Machine-learning estimates, not calculations

Task: estimate the ML-r2SCAN+rVV10 result for Cr<sub>2</sub>AlC(0001) covered by MnSb(10-10).
Answer: work of separation 3.15 J/m²

Task: estimate the ML-r2SCAN+rVV10 result for Pb(001)/rutile-type SnO<sub>2</sub>(110) (remark: this method failed a lab check: a work of adhesion's change between two substrates).
Answer: work of separation 0.98 J/m²

Task: estimate the ML-r2SCAN+rVV10 result for PdHg(110) covered by W<sub>2</sub>C(101).
Answer: work of separation 2.9 J/m²

Q: What does ML-r2SCAN+rVV10 give for Tl(0001)/rock salt-type VN(001) (remark: this method has passed no lab check, and failed one on pairs that react)?
A: The work of separation is 0.89 J/m².

Q: What does ML-r2SCAN+rVV10 give for AlTi<sub>4</sub>N<sub>3</sub>(0001) covered by Tm(0001)?
A: The work of separation is 3.47 J/m².

Q: What does ML-r2SCAN+rVV10 give for BaS(100) covered by NiSi(001) (remark: this method failed a lab check: work of separation)?
A: The work of separation is 0.95 J/m².

Q: What does ML-r2SCAN+rVV10 give for Pm-3m TbHg(110) on Fm-3m DyH2(110)?
A: The work of separation is 1.75 J/m².

Task: estimate the ML-r2SCAN+rVV10 result for Nb<sub>4</sub>N<sub>5</sub>(001) covered by Ru(10-11).
Answer: work of separation 3.11 J/m²

Task: estimate the ML-r2SCAN+rVV10 result for Fm-3m CaS(100) on P-3m1 Sm2O2Se(01-11).
Answer: work of separation 0.72 J/m²

Task: estimate the ML-r2SCAN+rVV10 result for ZnGeAs<sub>2</sub>(110) covered by HfN(100) (remark: this method failed a lab check: work of separation).
Answer: work of separation 1.8 J/m²

Q: What does ML-r2SCAN+rVV10 give for Pm-3m TiRu(110) on I-42d AgGaTe2(110) (remark: this method failed a lab check: work of separation)?
A: The work of separation is 2.31 J/m².

Q: What does ML-r2SCAN+rVV10 give for SnS<sub>2</sub>(0001) covered by InI(001)?
A: The work of separation is 0.26 J/m².

Q: What does ML-r2SCAN+rVV10 give for Y(0001) on TiC(110) (rock salt structure) (remark: this method has passed no lab check, and failed one on pairs that react)?
A: The work of separation is 4.27 J/m².

Task: estimate the ML-r2SCAN+rVV10 result for Ba<sub>3</sub>Nb<sub>2</sub>O<sub>8</sub>(0001) covered by K<sub>2</sub>Pt(111).
Answer: work of separation 0.68 J/m²

Task: estimate the ML-r2SCAN+rVV10 result for AlN(10-10) covered by MgWO<sub>4</sub>(010).
Answer: work of separation 2.03 J/m²

Q: What does ML-r2SCAN+rVV10 give for Zr<sub>5</sub>Te<sub>6</sub>(10-10) covered by PdTe<sub>2</sub>(0001)?
A: The work of separation is 0.84 J/m².

Q: What does ML-r2SCAN+rVV10 give for Fm-3m Ag(110) on R-3m KYS2(10-14) (remark: this method failed a lab check: work of separation)?
A: The work of separation is 0.87 J/m².

Task: estimate the ML-r2SCAN+rVV10 result for P213 PdGa(100) on Pm-3m PrMg(100).
Answer: work of separation 2.51 J/m²

Q: What does ML-r2SCAN+rVV10 give for W(110)/WSi-terminated W5Si3-type W<sub>5</sub>Si<sub>3</sub>(110) (remark: this method has passed no lab check, and failed one on pairs that react)?
A: The work of separation is 5.11 J/m².

Task: estimate the ML-r2SCAN+rVV10 result for AlSb(110) covered by HoMg(110) (remark: this method failed a lab check: work of separation).
Answer: work of separation 1.74 J/m²

Task: estimate the ML-r2SCAN+rVV10 result for Zr(0001)/cubic perovskite-type KTaO<sub>3</sub>(110) (remark: this method failed a lab check: a work of adhesion's change between two substrates).
Answer: work of separation 2.25 J/m²

Task: estimate the ML-r2SCAN+rVV10 result for V<sub>3</sub>Sb(100) covered by W<sub>2</sub>C(111).
Answer: work of separation 4.83 J/m²

Task: estimate the ML-r2SCAN+rVV10 result for BaAgSb(0001) covered by Cu<sub>3</sub>Sn(100) (remark: this method failed a lab check: work of separation).
Answer: work of separation 0.76 J/m²

Q: What does ML-r2SCAN+rVV10 give for NaCl(100) covered by cubic GaN(100)?
A: The work of separation is 0.52 J/m².

Task: estimate the ML-r2SCAN+rVV10 result for NaCl(100) covered by ZrAl<sub>3</sub>(101) (remark: this method failed a lab check: work of separation).
Answer: work of separation 0.31 J/m²

Task: estimate the ML-r2SCAN+rVV10 result for K<sub>2</sub>PdCl<sub>4</sub>(100) covered by Cu(110) (remark: this method failed a lab check: work of separation).
Answer: work of separation 0.75 J/m²

Task: estimate the ML-r2SCAN+rVV10 result for PtCoO<sub>2</sub>(0001) covered by In(110).
Answer: work of separation 4.24 J/m²

Q: What does ML-r2SCAN+rVV10 give for Ca<sub>2</sub>PI(10-14) covered by Te<sub>2</sub>SO<sub>7</sub>(010)?
A: The work of separation is 0.31 J/m².

Q: What does ML-r2SCAN+rVV10 give for GdScO<sub>3</sub>(110) covered by YFeO<sub>3</sub>(110)?
A: The work of separation is 3.96 J/m².

Task: estimate the ML-r2SCAN+rVV10 result for V<sub>3</sub>Si(111) covered by YPd<sub>3</sub>(111).
Answer: work of separation 3.31 J/m²

Task: estimate the ML-r2SCAN+rVV10 result for Fm-3m ZrN(100) on Pm-3m TmIn3(111).
Answer: work of separation 1.62 J/m²

Q: What does ML-r2SCAN+rVV10 give for Au(110) covered by Pd<sub>3</sub>Te<sub>2</sub>(010)?
A: The work of separation is 1.99 J/m².